All values below are estimates from a machine-learned model of what the named method would give, not calculations or measurements. Some random noise has been added.

Modelling Pt substituting for N and one H atom in place of a host O atom side by side in orthorhombic Si2N2O with ML-predicted HSE06, one finds that the pair binding energy (energy of the isolated neutral defects minus that of the neutral pair) is 0.8 eV.
The short answer is that the ML-predicted HSE06 attachment energy (one extra neutral interstitial joining a neutral cluster, positive if bound) for the defect in Si made by adding interstitial W to a vacancy whose nearest neighbours include one In is 2.6 eV.
According to ML-predicted r2SCAN+rVV10, the film-substrate work of separation (including relaxation, with the impurity remaining on the surface where it is more stable) for the Pb(001)/Sn-ended Zr2SnC(0001) (211 MAX structure) boundary decorated with Mg at a dose of 9.5e14 cm^-2 (remark: this method has passed no lab check, and failed one on pairs that react) equals 1.35 J/m2.
For the work of separation (relaxed, with the impurity staying on whichever surface gives the lower energy) for the Al3Sc(111)/TiSi2(111) (C54 structure) stack with Cr at a dose of 5.9e14 cm^-2 between the layers (remark: not checked against measurements), the ML-predicted r2SCAN value is about 2.7 J/m2.
